Machine-learning estimates, not calculations

formula; space group; case; method; binding energy (positive if they attract) (Re_Hf(+3) + O_i(0) → Re_Hf–O_i(+3)) [eV]
monoclinic HfO2; P21/c; defect pair of a Re atom occupying a Hf lattice site and a native O interstitial (Re_Hf–O_i); ML-predicted HSE06; -0.18